Formula  Symmetry  System  Method  Remark  Result
amorphous As20Sb10Si9Te61  -  -  an ML model of a learned potential  -  density 5.29 g/cm³
amorphous Si45Y33Sc22 oxide  -  -  an ML model of a learned potential  -  density 3.66 g/cm³
Pt5Ag6  C2/m  (201) surface  ML-RPBE  -  adsorption energy of CO by RPBE -1.54 eV
Si0.59375Ge0.40625–Si0.8125Ge0.1875 heterointerface on a (001) Si substrate  -  -  ML-HSE06+SOC  this method failed a lab check  electron barrier from the first layer into the second -0.08 eV